Neural-network predictions for known or invented materials (not first-principles results):

| formula | symmetry | case | functional | remark | result |
|---|---|---|---|---|---|
| R3m RbIO3(11-20) on Fm-3m LiH(100) | - | - | ML-r²SCAN+rVV10 with HSE06 band edges | - | valence band offset E$_v$(RbIO$_3$) − E$_v$(LiH) -1.95 eV |
| a-WO$_3$-B$_2$O$_3$-TiO$_2$ (25 mol% TiO$_2$ and 13.6 mol% B$_2$O$_3$, balance WO$_3$) | - | - | ML-r²SCAN+rVV10 | a learned potential made the glass | elastic modulus 43.0 GPa |
| Te2Cd2As3 | C2/m | - | ML-r2SCAN | - | ε$_{inf}$ 13.3 |
| SrLa$_2$Si$_6$ON$_{10}$ | No. 100 | - | ML-r2SCAN | - | hole effective mass 1.62 m0 |
| crystalline ZnN on amorphous Al2O3 | - | - | ML-r2SCAN | a learned potential made the glass | unrelaxed interfacial separation energy per unit area 1.53 J/m² |
| HfV$_4$S$_8$ | No. 194 | S vacancy | ML-HSE06 | further charges may be stable | charge-state transition level (0/-) referenced to the VBM 0.97 eV |
| Ca7PbSe6S2 | P4/mmm | - | ML-r²SCAN+rVV10, quasi-harmonic to first order | - | α$_V$/3 at room temperature (r2SCAN) 13.5 10⁻⁶/K |
| Co$_3$Ni$_4$Bi$_2$O$_{15}$ | No. 194 | - | ML-r2SCAN | - | predicted energy gap 0.00 eV |
| PdSnF$_4$ | No. 57 | (010) surface plane | ML-r2SCAN | - | surface formation energy 0.22 J/m² |
| Sr$_6$La$_3$BiP$_8$ | No. 58 | - | ML-r2SCAN | - | isotope-pure κ$_{ph}$ at room temperature, averaged over directions (BTE, r2SCAN) 2.40 W/m-K |
| Ba$_7$CaIr$_2$O$_{12}$ | No. 155 | - | ML-r2SCAN | - | predicted energy gap 0.17 eV |
| YNbC$_2$ | No. 62 | (203) surface plane | ML-r2SCAN | - | E$_{vac}$ − E$_F$ 3.37 eV |
| BeCo/AlN (10-10) metal-semiconductor junction | - | - | ML-r²SCAN with HSE06 band edges | this method failed a lab check | Φ$_{Bn}$ 2.83 eV |
| Sr$_3$Mg$_2$Cu$_2$Sb$_4$ | No. 164 | (10-10) surface plane, from the bulk band edges | ML-r²SCAN+rVV10 | - | E$_{vac}$ − E$_{VBM}$ 2.47 eV |
| CdS$_{1-x}$Se$_x$ (x = 0.875)/In$_x$Al$_{1-x}$As (x = 0.625) on a (001) CdSe substrate | - | - | ML-HSE06 + spin-orbit coupling | this method failed a lab check | conduction band offset E$_c$(In$_{0.625}$Al$_{0.375}$As) − E$_c$(CdS$_{0.125}$Se$_{0.875}$) 0.24 eV |
| amorphous Ge17Sb56Se21S6 | - | - | ML-r2SCAN | a learned potential made the glass | ε$_s$ 34.1 |
| TaGa$_2$Si | No. 139 | - | ML-r2SCAN | - | mean linear CTE at room temperature 13.7 10⁻⁶/K |
| Ni$_2$CuGaAl$_2$ | No. 164 | - | ML-r2SCAN | - | elastic shear modulus 70 GPa |
| amorphous SiO$_2$–HfO$_2$ dielectric stack incorporating a layer of Dy–Eu–O with cation fractions of 50% Dy and 50% Eu | - | - | ML-r2SCAN | a learned potential made the glass; this method failed a lab check; the HfO2 is largely crystalline | change in threshold voltage -0.412 V |
| Cu3Au(111) on ZrSi(210) (FeB structure) | - | - | ML-r²SCAN+rVV10 | this method failed a lab check | work of separation 2.77 J/m² |
| Cu$_2$ZnGeSe$_4$ (001)/Sr$_3$GdN (110) [Pm-3m] | - | - | ML-r²SCAN+rVV10 with HSE06 band edges | 4f levels left out | valence band offset E$_v$(Cu$_2$ZnGeSe$_4$) − E$_v$(Sr$_3$GdN) -0.17 eV |
| Pd6Zn3In | P21/m | - | ML-r2SCAN | - | resistivity ρ at 300 K 6.8 uOhm cm |
| a-SiO$_2$-ZnO-Y$_2$O$_3$ (41.3 mol% ZnO and 5.8 mol% Y$_2$O$_3$, balance SiO$_2$) | - | - | ML-r²SCAN with HSE06's shift | a learned potential made the glass; this method failed a lab check | predicted Tauc band gap 4.68 eV |
| Co$_9$Mo$_{24}$IrPd$_2$PtAu$_3$ | No. 123 | (113) surface plane | ML-r2SCAN | - | surface formation energy 2.56 J/m² |
| a-Bi$_{47}$Sb$_{30}$Si$_{23}$ | - | - | ML-r²SCAN with HSE06's shift | a learned potential made the glass; this method failed a lab check | predicted Tauc band gap 0.51 eV |
| Cu$_2$MgSiSeS$_3$ | No. 31 | - | ML-HSE06 | - | ε$_{inf}$ 5.63 |
| film of Co$_2$FeAl (100) on NdSF (001) | - | - | ML-r²SCAN+rVV10 with HSE06 band edges | this method failed a lab check; 4f levels left out | Φ$_{Bn}$ -0.12 eV |
| amorphous Ta$_{0.6}$Ga$_{0.4}$O$_{2.1}$ in contact with GaN | - | - | ML-r²SCAN with hybrid band edges | a learned potential made the glass; this method failed a lab check | conduction band offset E$_c$(Ta$_{0.6}$Ga$_{0.4}$O$_{2.1}$) − E$_c$(GaN) 1.57 eV |
| AlP0.625Sb0.375/Al0.625Ga0.375As on InP(001) | - | - | ML-HSE06 + spin-orbit coupling | this method failed a lab check | valence band offset E$_v$(AlP$_{0.625}$Sb$_{0.375}$) − E$_v$(Al$_{0.625}$Ga$_{0.375}$As) 0.08 eV |
| amorphous Si88Zn12 oxide | - | - | ML-r²SCAN+rVV10 | a learned potential made the glass | density (d) 2.44 g/cm³ |
| 1L MoS$_2$ supported on In (101) | - | - | ML-r²SCAN+rVV10 with HSE06 band edges | this method failed a lab check | Φ$_{Bn}$ 0.24 eV |
| film of LaRh$_2$ (110) on Ba$_2$BiSbO$_6$ (11-20) | - | - | ML-r²SCAN+rVV10 with HSE06 band edges | this method failed a lab check | Φ$_{Bn}$ 0.79 eV |